# Surrogate-model predictions for real and hypothetical materials (not calculations)

Q: What does ML-r²SCAN give for La15Al36Sb6Pt4 [C2/m, No. 12]?
A: The shear modulus is 51 GPa.

Q: What does ML-r²SCAN give for HfVN2 [Fd-3m]?
A: The shear modulus is 166 GPa.

Q: What does ML-r²SCAN give for CaEuMg6B6 [P-62m, No. 189]?
A: The shear modulus is 54 GPa.

Q: What does ML-r²SCAN give for Al16IMo7O32 [P1, No. 1]?
A: The shear modulus is 70 GPa.

Q: What does ML-r²SCAN give for GaCr3VSe8 [R3m, No. 160]?
A: The shear modulus is 32 GPa.

Task: estimate the ML-r²SCAN result for Y4Be4Ga [C2/m, No. 12].
Answer: shear modulus 33 GPa

Task: estimate the ML-r2SCAN+U result for Mn8Zn3F22 [R-3m, No. 166].
Answer: shear modulus 33 GPa

Q: What does ML-r²SCAN give for CaYNi4 [F-43m, No. 216]?
A: The shear modulus is 48 GPa.

Task: estimate the ML-r²SCAN result for Sc6Ga9Si4Pd12Rh2 [C2].
Answer: shear modulus 53 GPa

Task: estimate the ML-r²SCAN result for MgBe3Mo4N8 [R3m].
Answer: shear modulus 185 GPa

Task: estimate the ML-r²SCAN result for Mo20IrSi42 [Immm, No. 71].
Answer: shear modulus 178 GPa

Q: What does ML-r2SCAN+rVV10 give for AlGe2Se [P-3m1]?
A: The shear modulus is 27 GPa.

Task: estimate the ML-r2SCAN+U result for CoPtSnN6 [P42nm, No. 102].
Answer: shear modulus 100 GPa

Q: What does ML-r²SCAN give for Ca4AlP4 [P21/c, No. 14]?
A: The shear modulus is 32 GPa.

Task: estimate the ML-r2SCAN+rVV10 result for Sr6CaY2O9 [C2/m, No. 12].
Answer: shear modulus 72 GPa

Q: What does ML-r²SCAN give for Zr7Fe7Ni10 [R3, No. 146]?
A: The shear modulus is 65 GPa.

Q: What does ML-r²SCAN give for Co2TiAl [Fm-3m, No. 225]?
A: The shear modulus is 121 GPa.

Q: What does ML-r²SCAN give for HfTa3Ni3Ge5 [Cm, No. 8]?
A: The shear modulus is 88 GPa.

Task: estimate the ML-r2SCAN+rVV10 result for Al3S4 [C2/m, No. 12].
Answer: shear modulus 40 GPa

Task: estimate the ML-r²SCAN result for ScVF6 [P-31c, No. 163].
Answer: shear modulus 29 GPa

Q: What does ML-r2SCAN+U give for Cu6ZnO4 [I222, No. 23]?
A: The shear modulus is 11 GPa.

Q: What does ML-PBEsol give for Ca8Fe7RhC16 [Pm]?
A: The shear modulus is 57 GPa.

Task: estimate the ML-r2SCAN+U result for Rb2AuIrO6 [I4/mmm].
Answer: shear modulus 27 GPa

Task: estimate the ML-r²SCAN result for Ta2Ga4SiNi6SbPd [R-3m, No. 166].
Answer: shear modulus 48 GPa